# ML estimates for known or invented materials (not simulated directly)

Compound	Symmetry	Method	Imaginary part of the dielectric constant due to interband transitions at 5 eV
Ga2Pt3Y	P6/mmm	ML-DFT-r2SCAN	7.0
Cr3CN2	Immm	ML-DFT-r2SCAN	10
Sn2AgRh5	C2/m	ML-DFT-r2SCAN	6.9
Ga2Mg2La	P4/nmm	ML-DFT-r2SCAN	6.0
Sn4CuTi2	P4/mbm	ML-DFT-r2SCAN	12
La5Si3O	P63/mcm	ML-DFT-r2SCAN	8.2
MoV2Zr4	P-1	ML-DFT-r2SCAN	10
Ca2AuSn	P21/m	ML-DFT-r2SCAN	5.8
IrCoMn6	P-6m2	ML-DFT-r2SCAN	9
Ga2Pt2LaSr	P-3m1	ML-DFT-r2SCAN	5.9
GaPd5Mn2	Pbam	ML-DFT-r2SCAN	6.1
SrMg2Ni9	R-3m	ML-DFT-r2SCAN	5.6
V5Sc2Si8	P-3	ML-DFT-r2SCAN	15
Cu3Ba	R-3m	ML-DFT-r2SCAN	3.7
IrTiHf	Pnma	ML-DFT-r2SCAN	13
SrZn2Ga2	P2/m	ML-DFT-r2SCAN	5.1
La3AuBi5	P63/mcm	ML-r²SCAN+rVV10	8.1
Ga4La3	P31m	ML-DFT-r2SCAN	8.0
ordered Pb3GeSe1.5S0.5	C2/m	ML-r²SCAN+rVV10	5.3
AgNi3Al3	R-3	ML-DFT-r2SCAN	8.1
Ni5HfY4	P4/mmm	ML-DFT-r2SCAN	9
RhIr2Tl4	C2/m	ML-DFT-r2SCAN	7.7
ScMgNiV2	I-4m2	ML-DFT-r2SCAN	6.4
ordered YTe0.75S0.25	Cmmm	ML-r²SCAN+rVV10	8.2